## Ba6Ca2SiC7O24 (space group R32, No. 155)
ML-r2SCAN results
bulk modulus: 71 GPa

## BaPt2Ga (space group R-3m, No. 166)
ML-r2SCAN results
resistivity at 300 K: 20.2 μΩ cm

## β-Co (100)/tetragonal Si3Ge (110) [diamond structure (100)] interface
ML-r2SCAN+rVV10 with HSE06 band edges results
remark: this method failed a lab check
electron barrier: 0.49 eV

## NaCl-type NdTe (100)/InSe (0001) [P6_3/mmc] interface
ML-r2SCAN+rVV10 with HSE06 band edges results
remark: this method failed a lab check; 4f levels left out
electron barrier: 0.00 eV